# A fitted model's guesses for known or invented materials (not first-principles results)

With ML-DFT-r2SCAN, we obtain for the Ti2IrAl (1 1 0) surface [F-43m] a work function of 4.3 eV.
With ML-DFT-PBEsol, we obtain for the LiDy2Rh (3 1 1) surface [Fm-3m] a work function of 2.9 eV.
Calculations on the Bi5Se (1 3 0) surface [Imm2] with ML-r2SCAN+rVV10 yield a work function of 4.1 eV.
Calculations on the Th2Sn (3 0 1) surface [I4/mcm] with ML-DFT-r2SCAN yield a work function of 3.3 eV.
With ML-DFT-r2SCAN, we obtain for the HfCuGe2 (1 1 3) surface [P4/nmm] a work function of 4.5 eV.
With ML-r2SCAN+rVV10, we obtain for the Sc3InO (2 1 0) surface [Pm-3m] a work function of 3.5 eV.
With ML-DFT-r2SCAN, we obtain for the AcAg4Tl (2 1 0) surface [F-43m] a work function of 3.5 eV.
With ML-DFT-r2SCAN, we obtain for the CaHfPt (1 1 2) surface [P4/nmm] a work function of 3.1 eV.
With ML-DFT-r2SCAN, we obtain for the Ta8Sn (1 0 0) surface [I4/mmm] a work function of 3.8 eV.
Calculations on the CrZr4Te8 (0 0 1) surface [C2/m] with ML-DFT-r2SCAN yield a work function of 4.1 eV.
Calculations on the NbAl2Co2 (1 1 1) surface [Pmmn] with ML-DFT-r2SCAN yield a work function of 4.3 eV.
With ML-DFT-PBEsol, we obtain for the Ca2TiPd3 (1 0 3) surface [P4/mmm] a work function of 3.3 eV.